Surrogate-model predictions

| Compound | Theory | Remark | Work of separation (WoS) [J m-2] |
|---|---|---|---|
| tetragonal CuGaS2(110) deposited on orthorhombic LiC(112) | ML-r2SCAN+rVV10 | - | 0.98 |
| CrSi2-type NbGe2(10-11) deposited on tetragonal Mo5Si3(101) | ML-r2SCAN+rVV10 | - | 3.24 |
| cubic ScB12(110) deposited on rhombohedral Ca2AsI(10-14) | ML-r2SCAN+rVV10 | this method failed a lab check: work of separation | 1.54 |
| cubic LuMg(100) deposited on rhombohedral B6As(10-11) | ML-r2SCAN+rVV10 | this method failed a lab check: work of separation | 4.27 |
| P6/mmm LaCu2(0001) on Im-3m Mo(110) | ML-r2SCAN+rVV10 | - | 3.66 |
| P4/mbm Ta3B2(110) on P42/nmc HfO2(100) | ML-r2SCAN+rVV10 | this method failed a lab check: work of separation | 2.41 |
| rhombohedral Bi3Se4(0001) deposited on polar orthorhombic ZrO2(100) | ML-r2SCAN+rVV10 | this method failed a lab check: work of separation | 0.31 |
| cubic Laves phase YRh2(111) deposited on trigonal Ti3O(10-10) | ML-r2SCAN+rVV10 | - | 3.69 |
| rhombohedral KPrO2(0001) deposited on rhombohedral GeSb2Te4(0001) | ML-r2SCAN+rVV10 | - | 0.37 |
| orthorhombic GeAsSe(001) deposited on orthorhombic Si2N2O(110) | ML-r2SCAN+rVV10 | - | 0.69 |
| orthorhombic Fe3Al2Si4(021) deposited on cubic ZrN(100) | ML-r2SCAN+rVV10 | - | 2.39 |
| tetragonal WSi2(110) deposited on NiAs-type RhTe(10-10) | ML-r2SCAN+rVV10 | - | 1.93 |